Rough figures, taken from calculations and perturbed at random

germanium, 0 state of mobile interstitial As, unpaired electrons: 1 by approximate r2SCAN → energy barrier for diffusion (excluding formation) (in all three dimensions) 0.1 eV
BeO [P63mc], Mg_int(+2), wurtzite by approximate r2SCAN (remark: In r2SCAN a form with the displaced host atom further from the guest, or the host further rearranged, lies up to 0.2 eV below the lowest compact form) → migration barrier (within the (0 0 1) plane) 1.04 eV
polar orthorhombic HfO2, mobile interstitial Cr with charge 0, unpaired electrons: 2 by approximate r2SCAN (remark: If the spin changes on the way, to 4 unpaired electrons, the barrier in r2SCAN could be as low as 1.75 eV; If the spin changes on the way, to 4 unpaired electrons, the barrier in HSE06 could be as low as 1.60 eV) → rate-limiting migration barrier (along [0 0 1]) 2.35 eV
SiO2 [P3221], Sn_int with charge 0, α-quartz by approximate r2SCAN (remark: r2SCAN's barrier changed by +0.57 eV from the smaller supercell to the larger, so it may not be converged in the cell's size; The lowest form's or the saddle's largest moves, in the smaller cell and then in HSE06, add up to over 0.8 Å, so HSE06's value is less sure) → energy barrier for diffusion (excluding formation) (along [0 0 1]) 1.03 eV
La2O3 [P-3m1], interstitial He atom with charge 0, hexagonal by approximate r2SCAN (remark: The lowest form's or the saddle's largest moves, in the smaller cell and then in HSE06, add up to over 0.8 Å, so HSE06's value is less sure) → activation energy for migration (within the (0 0 1) plane) 1.64 eV
α-Al2O3, La on the Al site paired with a Al vacancy [-3] by approximate r2SCAN (remark: The lowest form has the vacancy as far from the guest as the definition allows, so they may repel, and be kept together only by the definition) → hopping barrier for long-range diffusion (in all three dimensions) 2.27 eV
TiO2 [I41/amd], Al migration by the interstitial mechanism, anatase, charge +3 by approximate r2SCAN → migration barrier (in all three dimensions) 1.47 eV
wurtzite ZnO, +1 state of Au in interstitial configuration by approximate HSE06 → migration barrier (in all three dimensions) 0.89 eV
Rh, In substituting Rh and migrating via a Rh vacancy, fcc by approximate r2SCAN → kinetic barrier to long-range diffusion (in all three dimensions) 2.33 eV
HfSiO4 [I41/amd], Na migration by the interstitial mechanism, zircon-type, charge +1 by approximate HSE06 → energy barrier for diffusion (excluding formation) (along [0 0 1]) 0.01 eV
Au [Fm-3m], He migration by the interstitial mechanism, fcc by approximate r2SCAN (remark: The final single points moved r2SCAN's barrier by -0.08 eV, so it depends on the k-points, or on which electronic state a run finds) → migration barrier (in all three dimensions) 0.15 eV
SiC, interstitial Ti atoms in charge state +4, 3C by approximate r2SCAN → migration barrier (in all three dimensions) 3.17 eV